Values estimated by a neural network for materials that may not exist (not simulated directly).

## cubic Cu(110)/cubic FeSi(110)
ML-r2SCAN+rVV10 with HSE06 band edges results
remark: this method failed a lab check
barrier height Φ_Bn: 0.84 eV

## orthorhombic Cu2SnTe3(010)/trigonal GeO2(10-10)
ML-r2SCAN+rVV10 with HSE06 band edges results
remark: this method failed a lab check
barrier height Φ_Bn: 1.75 eV

## cubic Ir(110)/cubic Hg3S2Cl2(100)
ML-r2SCAN+rVV10 with HSE06 band edges results
remark: this method failed a lab check
barrier height Φ_Bn: 0.85 eV

## hexagonal YGa2(10-11)/tetragonal AgInTe2(110)
ML-r2SCAN+rVV10 with HSE06 band edges results
remark: this method failed a lab check
barrier height Φ_Bn: -0.03 eV

## hexagonal Sm(0001)/orthorhombic BaCu2Se2(100)
ML-r2SCAN+rVV10 with HSE06 band edges results
remark: this method failed a lab check; 4f levels left out
barrier height Φ_Bn: 0.56 eV

## hexagonal Ru(0001)/rhombohedral InSe(0001)
ML-r2SCAN+rVV10 with HSE06 band edges results
remark: this method failed a lab check
barrier height Φ_Bn: 0.03 eV

## cubic Ni(100)/orthorhombic LaAsTe(001)
ML-r2SCAN+rVV10 with HSE06 band edges results
remark: this method failed a lab check
barrier height Φ_Bn: 0.05 eV

## cubic YMg(100)/orthorhombic RuSb2(010)
ML-r2SCAN+rVV10 with HSE06 band edges results
remark: this method failed a lab check
barrier height Φ_Bn: -0.03 eV

## cubic InTe(111)/tetragonal Bi2O2Se(101)
ML-r2SCAN+rVV10 with HSE06 band edges results
remark: this method failed a lab check
barrier height Φ_Bn: -0.45 eV

## rhombohedral LiPb(10-11)/cubic MgO(100)
ML-r2SCAN+rVV10 with HSE06 band edges results
remark: this method failed a lab check
barrier height Φ_Bn: 2.57 eV

## cubic Au(110)/cubic KCl(100), fit 2
ML-r2SCAN+rVV10 with HSE06 band edges results
remark: this method failed a lab check
barrier height Φ_Bn: 3.11 eV

## P6/mmm YGa2(0001) on Pm-3m LaAlO3(110)
ML-r2SCAN+rVV10 with HSE06 band edges results
remark: this method failed a lab check
barrier height Φ_Bn: 0.45 eV

## hexagonal Ti(10-10)/hexagonal MgMoN2(10-12)
ML-r2SCAN+rVV10 with HSE06 band edges results
remark: this method failed a lab check
barrier height Φ_Bn: 1.00 eV

## orthorhombic NiGe(011)/tetragonal BaSe3(100)
ML-r2SCAN+rVV10 with HSE06 band edges results
remark: this method failed a lab check
barrier height Φ_Bn: 0.81 eV

## cubic TmTl(100)/monoclinic Zn2V2O7(110)
ML-r2SCAN+rVV10 with HSE06 band edges results
remark: this method failed a lab check; 4f levels left out
barrier height Φ_Bn: 0.24 eV

## cubic TaC(100)/tetragonal GeO2(100)
ML-r2SCAN+rVV10 with HSE06 band edges results
remark: this method failed a lab check
barrier height Φ_Bn: -0.09 eV

## cubic RuAl(110)/cubic GeTe(110)
ML-r2SCAN+rVV10 with HSE06 band edges results
remark: this method failed a lab check
barrier height Φ_Bn: 0.31 eV

## cubic CoSi2(110)/tetragonal GeO2(100)
ML-r2SCAN+rVV10 with HSE06 band edges results
remark: this method failed a lab check
barrier height Φ_Bn: 0.06 eV

## cubic Cu(110)/hexagonal BeO(10-10)
ML-r2SCAN+rVV10 with HSE06 band edges results
remark: this method failed a lab check
barrier height Φ_Bn: 4.93 eV

## rhombohedral Pt3Te4(0001)/orthorhombic BaB2Se6(001)
ML-r2SCAN+rVV10 with HSE06 band edges results
remark: this method failed a lab check
barrier height Φ_Bn: 1.33 eV

## orthorhombic Cu3Sn(100)/trigonal Se(10-10)
ML-r2SCAN+rVV10 with HSE06 band edges results
remark: this method failed a lab check
barrier height Φ_Bn: 0.83 eV

## Fm-3m Ag(100) on P4/nmm Ba2OTe(001), fit 2
ML-r2SCAN+rVV10 with HSE06 band edges results
remark: this method failed a lab check
barrier height Φ_Bn: 0.51 eV

## Fm-3m Ca(111) on Pn-3m SiC2N4(111)
ML-r2SCAN+rVV10 with HSE06 band edges results
remark: this method failed a lab check
barrier height Φ_Bn: 1.54 eV

## cubic Au(110)/hexagonal GaN(11-20)
ML-r2SCAN+rVV10 with HSE06 band edges results
remark: this method failed a lab check
barrier height Φ_Bn: 1.30 eV

## cubic TiTc(111)/GaSe(0001) (P-6m2)
ML-r2SCAN+rVV10 with HSE06 band edges results
remark: this method failed a lab check
barrier height Φ_Bn: 0.83 eV

## cubic Cs(110)/trigonal La2O3(0001)
ML-r2SCAN+rVV10 with HSE06 band edges results
remark: this method failed a lab check
barrier height Φ_Bn: 0.73 eV

## monoclinic Cu6Sn5(001)/cubic BP(110)
ML-r2SCAN+rVV10 with HSE06 band edges results
remark: this method failed a lab check
barrier height Φ_Bn: 1.35 eV

## cubic Al(111)/cubic BeS(110)
ML-r2SCAN+rVV10 with HSE06 band edges results
remark: this method failed a lab check
barrier height Φ_Bn: 1.40 eV

## cubic Ag(111)/cubic PbF2(111)
ML-r2SCAN+rVV10 with HSE06 band edges results
remark: this method failed a lab check
barrier height Φ_Bn: 1.93 eV

## Pnma Ni2Ge(001) on P63/m Si3N4(10-10)
ML-r2SCAN+rVV10 with HSE06 band edges results
remark: this method failed a lab check
barrier height Φ_Bn: 3.93 eV

## cubic TmAu(100)/monoclinic Bi2Se3O10(100)
ML-r2SCAN+rVV10 with HSE06 band edges results
remark: this method failed a lab check; 4f levels left out
barrier height Φ_Bn: 1.09 eV

## Fm-3m Pt(100) on F-43m AlAs(111)A
ML-r2SCAN+rVV10 with HSE06 band edges results
remark: this method failed a lab check
barrier height Φ_Bn: 1.10 eV